{"compound": "amorphous Si₀.₄₈K₀.₂₁Al₀.₁₆W₀.₁₅O₁.₇₅₅", "method": "ML-r2SCAN", "remark": "a learned potential made the glass", "static dielectric constant ε0": 5.71}
{"compound": "amorphous Al₀.₆Ge₀.₂₃Si₀.₁₇O₁.₇", "method": "ML-r2SCAN", "remark": "a learned potential made the glass", "static dielectric constant ε0": 7.6}
{"compound": "amorphous Si₀.₇₈Nb₀.₂₂O₂.₁₁", "method": "ML-r2SCAN", "remark": "a learned potential made the glass", "static dielectric constant ε0": 5.47}
{"compound": "amorphous Ge₀.₄₅Ta₀.₃₃Ca₀.₂₂O₁.₉₄₅", "method": "ML-r2SCAN", "remark": "a learned potential made the glass", "static dielectric constant ε0": 11.7}
{"compound": "amorphous B₇Se₈₉Si₄", "method": "ML-r2SCAN", "remark": "a learned potential made the glass", "static dielectric constant ε0": 7.7}
{"compound": "amorphous Bi83Y11La6 oxide", "method": "ML-r2SCAN", "remark": "a learned potential made the glass", "static dielectric constant ε0": 23.6}
{"compound": "amorphous La₀.₆₉P₀.₂₇Al₀.₀₄OxNy (N/(N+O) = 0.63)", "method": "ML-r2SCAN", "remark": "a learned potential made the glass", "static dielectric constant ε0": 24.5}
{"compound": "amorphous Sn₀.₅₅Zn₀.₄₅O₁.₅₅", "method": "ML-r2SCAN", "remark": "a learned potential made the glass", "static dielectric constant ε0": 14.6}
{"compound": "amorphous Si₀.₅₅B₀.₃₉Ti₀.₀₆O₁.₈₀₅", "method": "ML-r2SCAN", "remark": "a learned potential made the glass", "static dielectric constant ε0": 3.91}
{"compound": "amorphous Hf₀.₄₅Zr₀.₃Sc₀.₂₅O₁.₈₇₅", "method": "ML-r2SCAN", "remark": "a learned potential made the glass", "static dielectric constant ε0": 21.2}
{"compound": "amorphous Ba₀.₃₇Al₀.₃₂La₀.₂₂Si₀.₀₉O₁.₃₆", "method": "ML-r2SCAN", "remark": "a learned potential made the glass", "static dielectric constant ε0": 14.3}
{"compound": "amorphous Ti59La28Si13 oxide", "method": "ML-r2SCAN", "remark": "a learned potential made the glass", "static dielectric constant ε0": 22.8}